Estimates, from a fitted model

Columns: ML-estimated shear modulus μ [GPa]; ML-estimated CTE [10⁻⁶ K⁻¹]
Mg₂AlPb₉ = 13 22.8
cubic TiZnSb₂Pt₂ (F4̄3m) = 46 9.7
bromine monofluoride = 6.0 45.7
Mo₀.₈Zr₀.₂ = 80 6.2
triclinic LiMnO(VO₄) (P1̄) = 46 13.3
Si2TeN2 = 48 6.6
LiInGe = 35 17.3
O₇P₃.₈Ta₀.₂ = 17 20.5
Zn2Ge = 36 17.3
YbNb₆Pt₃ = 65 8.2
titanium dinitride = 190 7.5
Ir₀.₃₄Cr₀.₆₆O₂ = 100 6.3
YHfAgSe₄ = 21 8.8
Ca₂MgMoO₆ = 77 11.7
Ni₂₃C₆ = 73 10.7
Co₂Si₀.₆Ge₀.₄O₄ = 60 10.4
Ba₀.₉₇Ca₀.₀₃SiO₃ = 37 12.4
Ca₂MgSb₂ = 25 15.7
CrCoN = 120 10.3
Ga2SiNi2O7 = 73 8.2
trichlorosulfonium tetrachloroaluminate = 4.5 30.9
PtFO = 43 9.1
K₃Zr₂Cu₃Te₇ = 15 23.6
Ba₂CdF₆ = 27 17.1